Estimates, from a fitted model

compound | ML-estimated melting point [K]
Ca2In2O5: 2006
Ge5Sb3S: 735
Yb5In3: 1211
MoI6: 509
NaN: 727
Ag2Te2O7: 946
Rh7Si3: 1795
Al9Ru8Sm26: 1105
Cu2Zr: 1314
bismuth selenochloride: 804
Rb3Sb2Cl9: 813
NaEuAs: 1450
thallium cadmium triiodide: 634
SnBrF3: 576
rhodium monosulfide: 1544
TeCoSn: 1178
Cu2Si29: 1146
Ca3PBr3: 1472
tungsten trisulfide (Pnma): 1029
Eu2Tm3I2Br11: 979
OsGa2Ca: 1405
Ni3CaRb3Cl11: 919
CsBi: 841
Al2B: 1242
Cd2SbPO6: 1183
Ti5In: 1643
TiAg8O6: 1140
Co4Fe2Hf3: 1757
Gd9Ir8Er26: 1498
MnYb2: 1000
EuK3Br6 (Fm-3m): 921
Ce0.88Y0.12 (R-3m): 852